Neural-network predictions for real and hypothetical materials (not first-principles results)

When the (210) surface of Hf2NbB2 (P4/mbm) is calculated with ML-DFT-r2SCAN, the surface energy per unit area is 2.76 J/m2.